Surrogate-model predictions for materials that may not exist (not simulated directly)

With ML-r²SCAN, we obtain for non-crystalline (ZnO)0.587(Ga2O3)0.198(HfO2)0.216 (remark: a learned potential made the glass) a low-frequency dielectric constant of 13.9. With ML-r²SCAN, we obtain for Mn2PPtBr4 (space group I213) a CBM effective mass of 2.8 m₀. With ML-r²SCAN, we obtain for the interface between Pt3Re and HfSiO4 (remark: a learned potential made the glass) a work of adhesion W_ad for rigid separation of 0.84 J/m2. With ML-r2SCAN+rVV10, we obtain for Y4GeSb2Te (space group P2/m) a modulus of rigidity of 41.8 GPa.